Estimates from a network trained on simulations (not simulated directly):

[ML-r2SCAN] GaTi on top of a-HfO2, with 4.5 O/nm² at the interface (remark: a learned potential made the glass): unrelaxed interfacial separation energy per unit area = 3.4 J/m²
[ML-r2SCAN+rVV10] monolayer GeS on Co(0001): unrelaxed separation energy per unit area = 2.5 J/m²
[ML-r2SCAN, quasi-harmonic to first order] Ga2GeO5 (Pnnm, no. 58): r2SCAN-calculated average linear thermal expansivity at T = 300 K = 7 10⁻⁶/K
[ML-r2SCAN] Tl2KF7 (Cmmm, no. 65), (221) surface plane: surface energy σ = 0.3 J/m²
[ML-HSE06] CoTiNbO6 (P42nm): electronic dielectric constant = 6.2
[ML-r2SCAN+rVV10] SbI3(0001) [R-3] covered by V2AlC(0001) [P6_3/mmc] (remark: this method failed a lab check): work of separation per unit area = 1.9 J/m²
[ML-r2SCAN with HSE06 band edges] Mg5SeS4 (I4/mmm, no. 139), Li_Mg, under the most favorable growth conditions for the defect (remark: further charges may be stable): defect formation energy with E_F halfway between the VBM and CBM = -0.4 eV
[ML-r2SCAN+rVV10 with HSE06 band edges] scheelite-type CaWO4(001) covered by Sc(0001): n-type barrier height = 0.9 eV